Machine-learning estimates for real and hypothetical materials (not first-principles results).

LiOF·4H2O [P21/c] by ML-r²SCAN+rVV10 (remark: without LO-TO splitting) => top zone-centre optical mode 3717 cm⁻¹